Surrogate-model predictions for possibly hypothetical materials (not calculations):

[ML-r2SCAN+rVV10 with HSE06 band edges] Pm-3m Sr3BiN(110) on Fm-3m KF(100): E_v(film) - E_v(substrate) = 6.79 eV
[ML-r2SCAN meta-GGA] O3AuSn3 (C2/m), (20-1) surface: WF = 4.36 eV